Estimated by a model fitted to DFT

[estimated r²SCAN+rVV10] Fm-3m CaF2(111) on F-43m BAs(111)A: work of separation = 0.32 J/m²
[estimated r²SCAN+rVV10] Hf2Si(001) on top of MgSb2O6(001) (remark: this method failed a lab check: work of separation): work of separation = 6.11 J/m²
[estimated r²SCAN+rVV10] Cmcm ZrSi2(021) on P63/mmc Sr(0001): work of separation = 1.94 J/m²
[estimated r²SCAN+rVV10] Ti8C5(0001) on top of Cu2O(111) (remark: this method failed a lab check: work of separation): work of separation = 5.46 J/m²
[estimated r²SCAN+rVV10] CuAlTe2(110) on top of Cs2HgO2(001): work of separation = 0.38 J/m²
[estimated r²SCAN+rVV10] Au(111) on top of TlInSe2(100) (remark: this method failed a lab check: work of separation): work of separation = 0.76 J/m²
[estimated r²SCAN+rVV10] FeAl3Si2(100) on top of CaTi2O4(001): work of separation = 2.22 J/m²
[estimated r²SCAN+rVV10] Os(0001) coating on C-terminated Ti3AlC(001) (remark: this method has passed no lab check, and failed one on pairs that react): work of separation = 4.67 J/m²
[estimated r²SCAN+rVV10] Zr2Si(211) on top of Bi2Se3(0001) (remark: this method failed a lab check: work of separation): work of separation = 1.85 J/m²
[estimated r²SCAN+rVV10] Pm-3m RuAl(100) on P4/mmm NbRu(111): work of separation = 6.34 J/m²
[estimated r²SCAN+rVV10] Ta5B6(010) on top of Ir(111): work of separation = 6.73 J/m²
[estimated r²SCAN+rVV10] Pt3Ge(112) on top of CoSi2(110): work of separation = 3.79 J/m²